Predictions of a model fitted to DFT for materials that may not exist (not first-principles results)

ML-r²SCAN gives the (103) surface of LaTc2Ge2 (I4/mmm) a tensile surface stress τ averaged over in-plane directions of 0.85 N/m.
ML-r²SCAN gives Rh₅RuTi₆ (Immm, #71) an ε2^inter(2 eV) of 17.2.
ML-r2SCAN with spin–orbit coupling gives CsF₄Lu (I4₁/a, #88) a spin splitting ΔEVB of 0.00 meV.
ML-r2SCAN+rVV10 gives Ag₂Ba₆Rh (P2₁/c, #14) a DOS(EF) (with SOC) of 0.72 per eV per atom.
ML-r2SCAN with spin–orbit coupling predicts that AsBr₂Rb₅S₄ (Amm2, #38) has a r²SCAN energy gap with spin-orbit interaction of 2.56 eV.
ML-r2SCAN+rVV10 predicts that SSnY₂ (R3̄m, #166) has a predicted band gap including spin-orbit coupling of 0.00 eV.
ML-r²SCAN predicts that CoCuPt₂ (P3̄, #147) has a C_abs/V of a small sphere in water (400–700 nm) of 13.8 μm²/μm³.
ML-r²SCAN gives In₂Rh₈Si (C2/m, #12) a largest principal plasma frequency of 3.28 eV.
ML-r²SCAN gives Ba₂Pt₃ (R3̄m, #166) an rms electron group velocity at EF of 4.82 ×10⁵ m/s.
ML-r2SCAN shifted to the HSE06 gap predicts that Al₂Br₁₀Cu₂SeSi (P1, #1) has an absorption coefficient at 589 nm from direct transitions of 0.0 per μm.
ML-r²SCAN predicts that MoNi₂Pt₉ (P4/mmm, #123) has a C_abs/V of a small sphere in water (400–700 nm) of 9.8 μm²/μm³.
ML-r²SCAN gives CoHfIn (Amm2, #38) a mass density of 11.0 g/cm³.
ML-r²SCAN predicts that Be₅PdS₈ (F4̄3m, #216) has a wavelength of the reflectance dip of 519 nm.
ML-r²SCAN predicts that HfH2 (I4/mmm) has a reflectance at a wavelength of 633 nm of 50.7 %.
ML-r²SCAN gives Ga₂La₇Mo₇NiSe₇ (P4/nmm, #129) a reflectance at a wavelength of 633 nm of 43.2 %.
ML-r2SCAN+U shifted to the HSE06 gap gives P2PtO6 (C2/m) an absorption coefficient at 589 nm from direct transitions of 0.0 per μm.